Neural-network predictions (not first-principles results).

## ZrSnS3 (space group Pnma), Sc on Zr's site
ML-r²SCAN+rVV10 with HSE06 band edges results
remark: further charges may be stable
acceptor ionization energy (0/−1): 0.0 eV

## lithium niobium vanadium sulfide Li<sub>2</sub>NbVS<sub>4</sub> (space group P-6m2, #187), Nb vacancy (Vac<sub>Nb</sub>)
ML-DD-RSH-CAM results
remark: further charges may be stable
acceptor ionization energy (0/−1): 0.5 eV